Estimates for ideal, clean interfaces

## C54-type TiSi₂(001)/Ni(001) interface
surrogate r2SCAN+rVV10 results
remark: this method has passed no lab check, and failed one on pairs that react
work of interfacial separation per unit area: 5.1 J/m^2

## film of hexagonal Ho(0001) on orthorhombic Hf₃AlN(001)
surrogate r2SCAN+rVV10 results
interface separation energy: 2.8 J/m^2